Output of a DFT surrogate for known or invented materials (not simulated directly):

At the ML-r²SCAN+U level, LiSmMnWO₆ [P2₁] shows a shear modulus of 58 GPa.